Estimated by a model fitted to DFT

Task: estimate the ML-predicted HSE06 result for interstitial Be in the first coordination shell of the Ag-on-Al substitution in wurtzite AlN.
Answer: binding energy (positive if they attract) (Fermi level at mid-gap) 3.23 eV

Q: What does estimated HSE06 give for a complex of substitutional Al on the Zn sublattice and Mo in place of one Zn atom in wurtzite ZnO (P63mc) (remark: shallow levels aren't counted)?
A: The transition level below conduction band (+4/+3) is 2.1 eV.

Q: What does ML-r2SCAN give for P on interstitial sites, q = 0 in ZnTe (F-43m) (zinc-blende)?
A: The activation energy for migration is 0.57 eV.

Q: What does estimated HSE06 give for the P_O-O_i pair in rutile SnO2?
A: The charge-neutral pair binding energy is 1.6 eV.